Estimates from a network trained on simulations for known or invented materials.

ML-r2SCAN+rVV10 gives the monoclinic CsSb (001) surface [P2_1/c] an E_surf of 0.21 J m⁻².
ML-r²SCAN gives the orthorhombic Ti4HIn (021) surface [Cmmm] a work function of 4.01 eV.
ML-r2SCAN with HSE06's shift predicts that a-Sn0.16As0.09P0.19Te0.56 (remark: a learned potential made the glass; this method failed a lab check) has a predicted Tauc gap of 0.44 eV.
ML-r2SCAN+rVV10 with HSE06 band edges gives rhombohedral Sb(01-15)/cubic CoO(100) (remark: this method failed a lab check) a Schottky barrier height for electrons of 2.36 eV.